ML estimates for materials that may not exist

At the ML-r2SCAN+rVV10 with HSE06 band edges level, osmium (0001) on aluminum fluoride (112̄0) (rhombohedral trifluoride type) shows an electron barrier of 2.4 eV.

At the ML-r2SCAN+rVV10 with HSE06 band edges level, gold (111) on magnesium carbonate (101̄4) (calcite type) shows an electron barrier of 3.5 eV.

At the ML-r2SCAN+rVV10 with HSE06 band edges level, zinc (0001) on potassium bromide (110) (rock salt type) shows an electron barrier of 2.5 eV.

According to ML-r2SCAN+rVV10 with HSE06 band edges, molybdenum (110) on hafnium silicate (100) (zircon type) has an electron barrier of 2.5 eV.

According to ML-r2SCAN+rVV10 with HSE06 band edges, zinc (0001) on Zr-terminated calcium zirconate (010) (orthorhombic perovskite type) has an electron barrier of 2.1 eV.

At the ML-r2SCAN+rVV10 with HSE06 band edges level, Au(001) on AlF3(11−20) (rhombohedral trifluoride structure) shows an electron barrier of 2.0 eV.

At the ML-r2SCAN+rVV10 with HSE06 band edges level, scandium trialuminide (111) on titanium dioxide (101) (anatase structure) shows an electron barrier of 0.0 eV.

According to ML-r2SCAN+rVV10 with HSE06 band edges, platinum (111) on copper aluminum oxide (011̄2) (delafossite type) has an electron barrier of 2.2 eV.

According to ML-r2SCAN+rVV10 with HSE06 band edges, CuAu (101) on magnesium titanate (101̄4) (ilmenite type) has an electron barrier of 1.4 eV.

According to ML-r2SCAN+rVV10 with HSE06 band edges, tantalum (110) on calcium molybdate (001) (scheelite type) has an electron barrier of 0.6 eV.

At the ML-r2SCAN+rVV10 with HSE06 band edges level, lead (111) on lithium metasilicate (100) (lithium metasilicate type) shows an electron barrier of 3.5 eV.

According to ML-r2SCAN+rVV10 with HSE06 band edges, Ce(001) on Ca-ended CaSnO3(010) (orthorhombic perovskite structure) has an electron barrier of -0.1 eV.

At the ML-r2SCAN+rVV10 with HSE06 band edges level, titanium aluminide (101) on Al₂SiO₅ (001) (andalusite type) shows an electron barrier of 3.0 eV.

At the ML-r2SCAN+rVV10 with HSE06 band edges level, titanium nitride (001) on yttrium orthovanadate (100) (zircon type) shows an electron barrier of 0.2 eV.

According to ML-r2SCAN+rVV10 with HSE06 band edges, Pt3Sn(111) on LiYF4(112) (scheelite structure) has an electron barrier of 4.7 eV.

According to ML-r2SCAN+rVV10 with HSE06 band edges, nickel (001) on zinc fluoride (110) (rutile type) has an electron barrier of 1.7 eV.

According to ML-r2SCAN+rVV10 with HSE06 band edges, nickel monoaluminide (110) on SrO-terminated strontium titanate (001) (cubic perovskite type) has an electron barrier of 0.3 eV.

According to ML-r2SCAN+rVV10 with HSE06 band edges, magnesium (0001) on bismuth oxide (1̄01) (bismite type) has an electron barrier of 0.9 eV.

At the ML-r2SCAN+rVV10 with HSE06 band edges level, CuAu(101) on MgWO4(010) (wolframite structure) shows an electron barrier of 1.2 eV.

At the ML-r2SCAN+rVV10 with HSE06 band edges level, Pt₃Sn (111) on hafnium oxide (001) (baddeleyite structure) shows an electron barrier of 2.2 eV.

At the ML-r2SCAN+rVV10 with HSE06 band edges level, Ir(001) on AlPO4(10−12) (berlinite structure) shows an electron barrier of 3.4 eV.

According to ML-r2SCAN+rVV10 with HSE06 band edges, CuPd (110) on Zr-terminated calcium zirconate (010) (orthorhombic perovskite type) has an electron barrier of 2.7 eV.

According to ML-r2SCAN+rVV10 with HSE06 band edges, antimony (0001) on scandium disilicate (111) (thortveitite type) has an electron barrier of 2.7 eV.

At the ML-r2SCAN+rVV10 with HSE06 band edges level, nickel (111) on beryllium oxide (112̄0) (wurtzite type) shows an electron barrier of 5.2 eV.

According to ML-r2SCAN+rVV10 with HSE06 band edges, aluminum (111) on ceria (111) (fluorite type) has an electron barrier of 0.7 eV.

According to ML-r2SCAN+rVV10 with HSE06 band edges, osmium (0001) on lanthanum scandate (100) (orthorhombic perovskite type) has an electron barrier of 2.5 eV.

According to ML-r2SCAN+rVV10 with HSE06 band edges, copper (001) on lithium fluoride (110) (rock salt type) has an electron barrier of 5.9 eV.

According to ML-r2SCAN+rVV10 with HSE06 band edges, zinc (0001) on barium fluoride (111) (fluorite type) has an electron barrier of 3.3 eV.

At the ML-r2SCAN+rVV10 with HSE06 band edges level, palladium (001) on cuprous oxide (111) (cuprite type) shows an electron barrier of 1.2 eV.

At the ML-r2SCAN+rVV10 with HSE06 band edges level, molybdenum (110) on yttrium tantalate (1̄11) (M′-fergusonite type) shows an electron barrier of 1.6 eV.

According to ML-r2SCAN+rVV10 with HSE06 band edges, nickel (001) on lithium metasilicate (100) (lithium metasilicate type) has an electron barrier of 3.0 eV.

At the ML-r2SCAN+rVV10 with HSE06 band edges level, cadmium (0001) on barium tungstate (101) (scheelite type) shows an electron barrier of 2.5 eV.